Values estimated by a neural network for real and hypothetical materials (not simulated directly):

When Ag2IrSi [Amm2] is calculated with ML-r²SCAN+rVV10, the elastic shear modulus is 43.2 GPa. When Ir2Pt3Si10 [P1] is calculated with ML-r²SCAN, the elastic shear modulus is 86 GPa. When the (010) surface of LaNi5P3 [Cmcm] is calculated with ML-r²SCAN, the surface energy σ is 1.54 J m⁻². We ran an ML model of a learned potential on amorphous As24Ge16Ga14S46 and found that its density (d) is 3.59 g/cm^3. When Rb2YUV4 [P2/m] is calculated with ML-r²SCAN+rVV10, the estimated electronic band gap is 0.00 eV. We ran ML-r²SCAN on Sr5AgO6 [P42/n] and found that its bulk modulus is 89 GPa. We ran ML-r²SCAN on a neutral Zn vacancy in ErMn2Zn3 [P63/mmc] (Zn-rich) and found that its energy of formation is 1.49 eV. We ran ML-r²SCAN with HSE06 band edges on V on ZnO(10-10) (remark: this method failed a lab check) and found that its n-type Schottky barrier height is -0.20 eV. When Ti3H9CSNO2 [P-1] is calculated with ML-r²SCAN+rVV10, the effective hole mass is 7.2 m0. We ran ML-r²SCAN+rVV10 with HSE06 band edges on tetragonal CuInSe2 (110) covered by tetragonal AgInSe2 (110) and found that its hole barrier from the film into the substrate is -0.24 eV. When cubic BaF2 (111) on top of orthorhombic GeSe (100) is calculated with ML-r²SCAN+rVV10 (remark: this method failed a lab check), the interface separation energy is 0.29 J m⁻². We ran ML-r²SCAN on In3SbO7 [P21/m] and found that its ΔHf is -1.75 eV atom⁻¹. When glassy 61.1SiO2–26.3TiO2–5.3P2O5–7.4ZrO2 (mol%) is calculated with ML-r²SCAN+rVV10 (remark: a learned potential made the glass), the per-atom formation energy is -3.01 eV atom⁻¹. We ran an ML model of a dielectric-dependent hybrid with spin–orbit coupling on β-In0.25Ga1.75O3/β-AlGaO3 on β-Al1.5Ga0.5O3(010) (remark: this method failed a lab check) and found that its hole barrier from the first layer into the second layer is 0.05 eV. When Y8PdZn2 [C2/m] is calculated with ML-r²SCAN, the ΔHf is -0.27 eV atom⁻¹. We ran ML-r²SCAN+rVV10 on BaAg2TiS4 [I222] and found that its ΔHf is -1.24 eV atom⁻¹. When Y2Pd2Mg [P4/mbm] is calculated with ML-r²SCAN, the ħω_p is 3.91 eV. We ran ML-r²SCAN on SnO2(010) [Pbcn] and found that its surface energy σ is 1.68 J m⁻². When TiV3O8 [Cc] is calculated with ML-r²SCAN+U, with HSE06's ε∞, the static k value is 20.4. When Si20H26Cl4F2Rh8P4 [P-1] is calculated with ML-r²SCAN+rVV10, the effective hole mass is 2.58 m0. We ran ML-r²SCAN on Sc6CoGe3Ir9Pd3 [P4/mmm] and found that its estimated electronic band gap is 0.00 eV. We ran ML-r²SCAN+rVV10 on RbLiS3 [P-1] and found that its effective hole mass is 2.13 m0. We ran ML-HSE06 on Y4P3Se3O18F3 [Pnma] and found that its estimated electronic band gap is 6.02 eV. We ran ML-r²SCAN on glassy 69.5Nb2O5–30.5TeO2 (mol%) (remark: a learned potential made the glass) and found that its static k value is 25.3. When TlGa5Te8 [I-4m2] is calculated with ML-r²SCAN (remark: without LO-TO splitting), the highest optical phonon frequency at Γ is 233 cm^-1. When HfLa(111) [Cmcm] is calculated with ML-r²SCAN, the E_vac − EF is 3.29 eV. We ran ML-r²SCAN on glassy Si0.54Sc0.28Al0.18O0.998N0.514 (remark: a learned potential made the glass) and found that its ΔE_form is -2.47 eV atom⁻¹. We ran ML-r²SCAN and r²SCAN+rVV10 on Y4Ta3In2Cu11Te20 [C2/m] and found that its ion-clamped dielectric constant is 10.6. When the (0001) surface of CsU2Te3 [P-3m1] is calculated with ML-PBEsol, the E_vac − EF is 1.47 eV. We ran ML-r²SCAN on Hf9Ti10Si10C6 [Pmn21] and found that its average linear thermal expansivity at T = 300 K is 6.9 10⁻⁶/K. When amorphous Al52Ta29Si19 oxide is calculated with ML-r²SCAN (remark: a learned potential made the glass), the ΔE_form is -3.02 eV atom⁻¹. We ran ML-r²SCAN on Ti4Ni4Al7 [I4/mmm] and found that its bulk modulus is 144 GPa.